Values estimated by a neural network for real and hypothetical materials (not calculations)

* rhombohedral Zn2Co3BiO8 (space group R-3m), (01-12) facet: ML-r2SCAN r²SCAN adsorption energy of S -0.13 eV
* monoclinic Na2AlGaHg2Se6 (space group P21/c), temperature: 300: ML-r2SCAN isotropic average of the lattice thermal conductivity tensor at 300 K without isotopic disorder (phonon Boltzmann equation, r2SCAN meta-GGA) 0.35 W/m-K
* orthorhombic Ti2ZnO (space group Cmcm), (150) facet: ML-RPBE Ead of C using RPBE 1.26 eV
* Pd(Be) alloy at 500 K: ML-r2SCAN grain-boundary segregation free energy ΔG_seg -0.54 eV
* amorphous Mo90H5Si5 at 2.085 g/cm³: ML-r2SCAN+rVV10 (remark: a learned potential made the glass) formation energy 0.36 eV/atom
* amorphous Ta56Bi21Si16La7 oxide: ML-r2SCAN+rVV10 (remark: a learned potential made the glass) formation energy -2.81 eV/atom
* trigonal MgSnO (space group P3m1), (11-20) facet: ML-RPBE *CH3 adsorption energy ΔE from RPBE 0.64 eV
* P-6m2 WN(10-10) on F-43m CuI(110): ML-r2SCAN+rVV10 with HSE06 band edges (remark: this method failed a lab check) Ec − EF at the interface 2.08 eV
* orthorhombic Mg2(O2)F5 (space group Cmmm): ML-r2SCAN me* 8.0 m₀
* junction between β-Al0.5In0.25Ga1.25O3 and β-Al1.25Ga0.75O3, pseudomorphic on β-Al0.25In0.25Ga1.5O3(010): an ML model of a dielectric-dependent hybrid+SOC (remark: this method failed a lab check) valence band offset (β-Al0.5In0.25Ga1.25O3 relative to β-Al1.25Ga0.75O3) 0.16 eV
* tetragonal V2SiF5 (space group I41/amd): ML-HSE06 estimated band-gap energy 2.21 eV
* LaAl7N8 (space group Cm), N on La's site: ML-DD-RSH-CAM (remark: further charges may be stable) acceptor level (0/1-) above Ev 2.90 eV
* Sc2Ni3Pt2 (space group C2/m): ML-r2SCAN unscreened plasma frequency 3.42 eV
* 71.6SnO2–13.6Ga2O3–14.8SiO2 glass (mol%): ML-r2SCAN+rVV10 (remark: a learned potential made the glass) formation energy -1.93 eV/atom
* orthorhombic calcium chromate(VI) (space group Cmc21): ML-HSE06 clamped-ion dielectric permittivity ε(∞) 3.38
* amorphous Ga42As32In26 oxide: ML-r2SCAN+rVV10 (remark: a learned potential made the glass) gravimetric density 5.35 g/cm3
* tetragonal YAgMgF6 (space group P42nm): ML-HSE06 estimated band-gap energy 4.96 eV
* Ag3SbS (space group P-1): ML-HSE06 estimated band-gap energy 0.00 eV
* tetragonal La16Mn8Al5N15 (space group I-4m2): ML-r2SCAN unscreened plasma frequency 1.47 eV
* junction between AlAs0.8125Sb0.1875 and Al0.5625Ga0.4375As0.375Sb0.625, pseudomorphic on InP(001): ML-HSE06+SOC (remark: this method failed a lab check) conduction band offset (Al0.5625Ga0.4375As0.375Sb0.625 relative to AlAs0.8125Sb0.1875) 0.41 eV
* CoAl2 contact to 4H-SiC(000-1): ML-r2SCAN with HSE06 band edges (remark: this method failed a lab check) Ec − EF at the interface 1.57 eV
* junction between InAs0.75Sb0.25 and Al0.0625Ga0.9375As0.4375Sb0.5625, pseudomorphic on InAs0.6875Sb0.3125(001): ML-HSE06+SOC (remark: this method failed a lab check) valence band offset (InAs0.75Sb0.25 relative to Al0.0625Ga0.9375As0.4375Sb0.5625) -0.31 eV
* orthorhombic LiCaCu (space group Pnma), (001) facet: ML-r2SCAN electron work function 2.74 eV
* junction between PbSnO3 and KTaO3, pseudomorphic on SrTiO3(001): an ML model of a dielectric-dependent hybrid+SOC (remark: this method failed a lab check) valence band offset (PbSnO3 relative to KTaO3) 0.75 eV